Surrogate-model predictions for materials that may not exist (not calculations).

| formula | symmetry | method | ε(0) |
|---|---|---|---|
| Ag2Zn2Cr3O12 | Fmm2 | ML-hybrid DFT (HSE06) | 9 |